These calculated values have been blurred a little, so none is exact

zinc-blende GaSb (F-43m), beryllium substituting for gallium next to a gallium vacancy
functional: approximate HSE06
remark: at or just beyond a band edge in HSE06
transition level below conduction band (-3/-4): 0.25 eV